# Properties predicted by machine learning for real and hypothetical materials

1. Y2ZnGe in P21/m: ML-DFT (r2SCAN) Pugh ratio (K/G) 1.50
2. rhombohedral Mg2O14Sb3Y3 in R-3m: ML-DFT (r2SCAN) incompressibility K 175 GPa
3. triclinic H10O18S2Zn7 in P-1: ML-DFT (r2SCAN) non-SOC r2SCAN band gap 3.76 eV
4. triclinic CCu2Se3 in P-1: ML-DFT (r2SCAN) second-order elastic constant C13 23 GPa